| Compound | Symmetry | Functional | Static dielectric constant ε0 |
|---|---|---|---|
| S4 Sc2 Sr1 | Pnma, orthorhombic | ML-r2SCAN and r2SCAN+rVV10 | 16.3 |
| Ca2 Nb1 O6 V1 | P2_1/c, monoclinic | ML-r2SCAN+U, with HSE06's ε∞ | 29.1 |
| Ge1 Li2 S4 Zn1 | Pmn2_1, orthorhombic | ML-r2SCANh | 7.1 |
| Ag8 Mo1 O12 Se4 U3 | P-1, triclinic | ML-r2SCAN and r2SCAN+rVV10 | 14.8 |
| In1 Te2 Tl1 | I4/mcm, tetragonal | ML-r2SCAN and r2SCAN+rVV10 | 29.9 |
| ordered AlP0.125As0.875 | F-43m, cubic | ML-r2SCANh | 9.8 |
| Fe1 O2 | Pa-3, cubic | ML-r2SCAN | 33.1 |
| Li6 O10 Si1 Sr2 | I-4m2, tetragonal | ML-r2SCAN0 | 9.3 |
| Mg1 S7 Y4 | Cm, monoclinic | ML-r2SCAN | 25.7 |
| CaAl2O4 | Ama2 | ML-HSE06 | 8.9 |
| Cd4 Cl9 Cs1 | I4_1/a, tetragonal | ML-r2SCAN+U+rVV10 and HSE06 | 8.4 |
| Ga2 Te4 Zn1 | I-42m, tetragonal | ML-r2SCAN and r2SCAN+rVV10 | 11.9 |
| Al6 Lu17 O36 Ta1 | P1, triclinic | ML-r2SCAN | 13.8 |
| Li2 P2 S6 | P2_1/m, monoclinic | ML-r2SCAN | 7.4 |
| Al7 O18 Ti5 | P1, triclinic | ML-r2SCAN+U, with HSE06's ε∞ | 13.6 |
| As1 Cd1 P1 Si1 | P-1, triclinic | ML-r2SCAN | 12.8 |
| chalcopyrite MgSnP2 | - | ML-r2SCANh | 10.2 |
| B1 Li1 O2 | Im-3m, cubic | ML-r2SCAN | 8.5 |
| BaAu2O4 | C2/m | ML-r2SCAN and r2SCAN+rVV10 | 9.2 |
| EuH2P2O7 | C2/c | ML-r2SCAN | 7.1 |
| PH4Ni(HCO2)Cl2 | C2/c, monoclinic | ML-r2SCAN+U+rVV10 and HSE06 | 4.50 |
| Al2InB3Ru2O12 | P2 | ML-r2SCAN and HSE06 | 10.5 |
| Ca2 Mo1 O6 Sr1 | P2_1/c, monoclinic | ML-r2SCAN | 27.4 |
| Ba1 La2 S5 Zn1 | I4/mcm, tetragonal | ML-HSE06 | 20.6 |